# Machine-learning estimates for known or invented materials (not first-principles results)

At the ML-r2SCAN+rVV10 level, C15H17ClBr2O in P-1 shows a heat of formation of -0.11 eV atom⁻¹.

At the ML-DFT (r2SCAN) level, Y$_4$NiP$_3$ in P6$_3$/mmc shows an estimated band gap E$_g$ of 0.00 eV.

At the ML-r2SCAN with HSE06 band edges level, ScIn3 on F-terminated diamond(001) (remark: this method failed a lab check) shows an n-SBH of 0.65 eV.

At the ML-r2SCAN+rVV10 with HSE06 band edges level, a fluorite-type praseodymium dihydride (111)/trigonal silica(10$\bar{1}$0) Schottky contact (remark: this method failed a lab check; 4f levels left out) shows an n-SBH of 2.63 eV.